Surrogate-model predictions

LaSF(001) on a GaAs(100) substrate | ML-r²SCAN+rVV10 | work of interfacial separation: 0.94 J m⁻²
PtSb(101̄0) on a PrOI(001) substrate | ML-r²SCAN+rVV10 (remark: this method failed a lab check: work of separation) | work of interfacial separation: 0.24 J m⁻²
SrHCl(001) on a cubic CdS(100) substrate | ML-r²SCAN+rVV10 | work of interfacial separation: 0.59 J m⁻²
Bi(0001) on a SnF₄(001) substrate | ML-r²SCAN+rVV10 (remark: this method failed a lab check: work of separation) | work of interfacial separation: 0.35 J m⁻²
Fm-3m YSb(100) on I41/amd Sn(100) | ML-r²SCAN+rVV10 | work of interfacial separation: 0.81 J m⁻²
PdCu₃(100) on a Ta₆S(101̄) substrate | ML-r²SCAN+rVV10 | work of interfacial separation: 3.67 J m⁻²
interface between Au(001) and orthorhombic perovskite-type CaTiO₃(100) | ML-r²SCAN+rVV10 (remark: this method failed a lab check: a work of adhesion's change between two substrates) | work of separation (WoS): 0.77 J m⁻²
MnIr(101) on a PbI₂(0001) substrate | ML-r²SCAN+rVV10 (remark: this method failed a lab check: work of separation) | work of interfacial separation: 0.56 J m⁻²
Ca₃SiO(001) on a Ba₂PbO₄(110) substrate | ML-r²SCAN+rVV10 | work of interfacial separation: 1.82 J m⁻²
ZrH₂(101) on a Ta₃B₂(100) substrate | ML-r²SCAN+rVV10 | work of interfacial separation: 3.68 J m⁻²
MgAu(110) on a PdHg(101) substrate | ML-r²SCAN+rVV10 | work of interfacial separation: 1.96 J m⁻²
interface between TiAl(101) and rock salt-type ZrC(001) | ML-r²SCAN+rVV10 (remark: this method has passed no lab check, and failed one on pairs that react) | work of separation (WoS): 2.51 J m⁻²
Ca(001) on LaInO3(100) (orthorhombic perovskite structure) | ML-r²SCAN+rVV10 (remark: this method failed a lab check: a work of adhesion's change between two substrates) | work of separation (WoS): 2.14 J m⁻²
AlN(0001)B on a tetragonal ZrO₂(101) substrate | ML-r²SCAN+rVV10 | work of interfacial separation: 1.93 J m⁻²
CaH₂(001) on a RbTmO₂(0001) substrate | ML-r²SCAN+rVV10 | work of interfacial separation: 0.3 J m⁻²
F-43m LiAlSi(110) on F-43m ZnSe(100) | ML-r²SCAN+rVV10 | work of interfacial separation: 0.92 J m⁻²
NbP(101) on an Al₄C₃(0001) substrate | ML-r²SCAN+rVV10 (remark: this method failed a lab check: work of separation) | work of interfacial separation: 1.32 J m⁻²
Ta₅Ge₃(110) on a K₂Te(110) substrate | ML-r²SCAN+rVV10 (remark: this method failed a lab check: work of separation) | work of interfacial separation: 0.99 J m⁻²
TiSe₂(0001) on a LaZn₅(112̄1) substrate | ML-r²SCAN+rVV10 | work of interfacial separation: 1.24 J m⁻²
YIr₂(111) on an AgAlTe₂(110) substrate | ML-r²SCAN+rVV10 (remark: this method failed a lab check: work of separation) | work of interfacial separation: 1.99 J m⁻²
MoO₃(100) on a SrTiO₃(110) substrate | ML-r²SCAN+rVV10 | work of interfacial separation: 0.36 J m⁻²
NdPt₂(110) on a CsBr(110) substrate | ML-r²SCAN+rVV10 (remark: this method failed a lab check: work of separation) | work of interfacial separation: 0.73 J m⁻²
TiAl(101) on a ThRh₃(111) substrate | ML-r²SCAN+rVV10 | work of interfacial separation: 4.46 J m⁻²
HgF₂(100) on a CaTiO₃(010) substrate | ML-r²SCAN+rVV10 | work of interfacial separation: 1.64 J m⁻²
NdSb(100) on a Si(110) substrate | ML-r²SCAN+rVV10 (remark: this method failed a lab check: work of separation) | work of interfacial separation: 1.47 J m⁻²
I4/mmm Ba2HfS4(001) on P2/c ScTaO4(010) | ML-r²SCAN+rVV10 | work of interfacial separation: 1.22 J m⁻²
P4/mmm CuAu(101) on P-6m2 WC(10-10) | ML-r²SCAN+rVV10 | work of interfacial separation: 2.75 J m⁻²
interface between Sr(111) and MgB-terminated aluminium diboride-type MgB₂(101̄4) | ML-r²SCAN+rVV10 (remark: this method has passed no lab check, and failed one on pairs that react) | work of separation (WoS): 1.68 J m⁻²
CaSO₄(100) on a RbSmO₂(0001) substrate | ML-r²SCAN+rVV10 | work of interfacial separation: 0.38 J m⁻²
NiTe₂(0001) on a PrPt₂(100) substrate | ML-r²SCAN+rVV10 | work of interfacial separation: 1.78 J m⁻²
LaZn₅(112̄1) on a rhombohedral Al₂O₃(011̄2) substrate | ML-r²SCAN+rVV10 (remark: this method failed a lab check: work of separation) | work of interfacial separation: 1.2 J m⁻²
Im-3m Li(110) on P2/c ScTaO4(110) | ML-r²SCAN+rVV10 (remark: this method failed a lab check: work of separation) | work of interfacial separation: 1.52 J m⁻²